Estimates, from a fitted model

For each compound: ML-estimated band gap E_g [eV]; ML-estimated elastic modulus E [GPa]; ML-estimated formation enthalpy [eV/atom]; ML-estimated ε_0; ML-estimated mean atomic volume [Å^3]
K2HfO3 = 5.1 71 -2.83 10 17.56
H6PtC4S5 = 2.5 16 0.00 5.2 14.74
La0.5Ba0.0712Sr0.4037Ca0.025FeO3 = 1.3 200 -2.57 31 11.97
Ag10Cd2P2Sb2Se13 = 1.5 30 -0.24 14 24.6
Sr2LaSbO6 = 4.0 150 -2.96 18 14.91
Ge6N11Nd3 (P4bm) = 3.0 200 -0.71 15 13.59
Cu4O10Se2.4S0.6 = 2.6 68 -0.94 10 13.12
Cs2Ge3S10Sb2 = 2.5 29 -0.66 15 27.7
Eu0.4Nd0.6H3O3 = 4.0 77 -2.07 12 9.54
Al2Ca6Se11Sn = 2.4 50 -1.65 12 25.8
BiCaF3O2Sn = 3.2 80 -2.60 21 15.00
InS6Y3 = 2.3 77 -1.96 15 23.4
Rb2PdCl4 = 1.9 18 -1.65 4.8 32.1
O8SbTi3 = 3.0 250 -2.84 49 10.82
Cu6IPS5 = 2.1 70 -0.32 9 18.26
Ga3SiAg3S0.24Se7.76 = 2.2 49 -0.55 10 23.9
Pb0.6Sr0.4Se = 1.4 63 -1.20 46 29.6
Li2BeSnSe4 = 2.3 46 -0.92 9 22.7
TlBi3Se2O11 = 3.2 71 -1.09 30 15.17
InN0.9P0.1 = 0.8 140 -0.11 14 16.24
Cs2SeI3.6Cl2.4 = 1.7 16 -1.02 8 37.8
AgCa4O6Sc = 4.0 150 -3.04 15 13.68
Yb2Ta6Cs2Ge6O31 = 4.0 140 -2.74 20 14.57
Bi4LiO12W3 = 2.8 90 -1.75 46 14.33